Estimated by a model fitted to DFT

1. SnF3(100) with an Al(100) overlayer: ML-r2SCAN+rVV10 (remark: this method failed a lab check: work of separation) work of separation 0.55 J/m²
2. TiB2(10-11) with a Ni3Sn4(100) overlayer: ML-r2SCAN+rVV10 work of separation 3.24 J/m²